Compound  Theory  Remark  Effective work function [eV]
interface between CoTc and amorphous ZrO$_2$  ML-r²SCAN  a learned potential made the glass; this method failed a lab check  4.33
interface between Zn$_3$Ta and amorphous ZrO$_2$, interfacial oxygen 4.5 nm⁻²  ML-r²SCAN  a learned potential made the glass; this method failed a lab check  4.27